# Learned estimates of DFT results for real and hypothetical materials (not first-principles results)

| compound | space group | method | result |
|---|---|---|---|
| triclinic LiMnH9C2O10 | P-1 | ML-r2SCAN+U | hole mass 22 m_e |
| rhombohedral Ba2 Bi1 Lu1 O6 | R-3 | ML-DFT (r2SCAN) | hole mass 2.0 m_e |
| rhombohedral Hf1 Mn1 S6 Y2 | R3 | ML-DFT (r2SCAN) | hole mass 4 m_e |
| monoclinic Cl4 Cu1 K1 Zn1 | P21/m | ML-r2SCAN+rVV10 | hole mass 5 m_e |
| monoclinic C3H4Cl2CuO2S | P21/c | ML-r2SCAN+rVV10 | hole mass 9 m_e |
| HfP2As8 | P-4n2 | ML-r2SCAN+rVV10 | hole mass 0.8 m_e |
| triclinic Co2 Ga11 I20 | P1 | ML-r2SCAN+U | hole mass 3.2 m_e |
| monoclinic N6 Na3 Sc1 U2 | C2/m | ML-HSE06 with spin-orbit coupling where it matters, averaged at 300 K | mean hole mass in HSE06 1.6 mₑ |
| MgV2O6 | Amm2 | ML-r2SCAN, averaged at 300 K, over all directions | mean hole mass 3 mₑ |
| trigonal C2 F10 Hg1 Na1 Rb2 | P3 | ML-DFT (r2SCAN) | hole mass 25 m_e |
| LiCdPSe4 | I-4 | ML-DFT (r2SCAN) | hole mass 1.1 m_e |
| Na2BaTiO4 | I-42m | ML-DFT (r2SCAN) | hole mass 4 m_e |
| rhombohedral lutetium iodide | R-3 | ML-r2SCAN+rVV10 | hole mass 1.0 m_e |
| triclinic Mo5 O24 Ti3 Y2 | P1 | ML-r2SCAN+rVV10 | hole mass 12 m_e |
| tetragonal Li1 Na1 O1 | P4/nmm | ML-DFT (r2SCAN) | hole mass 2.5 m_e |
| cubic Bi1 Ho1 O6 Ra2 | Fm-3m | ML-DFT (r2SCAN) | hole mass 2.4 m_e |